Estimates for ideal, clean interfaces

{"formula": "MgSiAs2(100) covered by Mg(10-10)", "xc": "estimated r2SCAN+rVV10", "remark": "this method failed a lab check: work of separation", "ideal work of separation (W_sep) [J/m2]": 1.44}
{"formula": "SrNb4O6(001) covered by TiAl(101)", "xc": "estimated r2SCAN+rVV10", "ideal work of separation (W_sep) [J/m2]": 1.66}